Cu4Si3 (R-3m) was studied in ML-r2SCAN, where its highest phonon frequency equals 369 cm-1.